MoSi$_{2}$P$_{4}$ [R3m, No. 160], at 300 K by ML-r²SCAN -> isotopically pure κ$_{ph}$ 70 W/(m·K)
Li$_{2}$SrSiSe$_{4}$ [I-42m, No. 121], at 300 K by ML-r²SCAN+rVV10 -> isotopically pure κ$_{ph}$ 2.81 W/(m·K)
Zn(SeH)$_{2}$ [P2$_{1}$2$_{1}$2$_{1}$, No. 19], at 300 K by ML-r²SCAN -> isotopically pure κ$_{ph}$ 2.87 W/(m·K)
Be3Y2Se6 [R3], at 300 K by ML-r²SCAN+rVV10 -> isotopically pure κ$_{ph}$ 2.10 W/(m·K)